Values estimated by a neural network for known or invented materials:

Q: What does ML-DFT (r2SCAN) give for the (201) surface of La3As2O7Cl [P42/mnm] (from the bulk band edges)?
A: The ionization potential is 5.40 eV.

Task: estimate the ML-DFT (r2SCAN) result for the (01-12) surface of NaCa3OsO6 [R-3c] (from the bulk band edges).
Answer: ionization potential 2.58 eV

Q: What does ML-hybrid DFT (HSE06) give for Al2WO5(010) surface [P-1, #2] (from the bulk band edges)?
A: The ionization potential is 5.57 eV.

Q: What does ML-DFT (r2SCAN) give for Zn2F5(10-2) surface [P-1, #2] (from the bulk band edges)?
A: The ionization potential is 8.98 eV.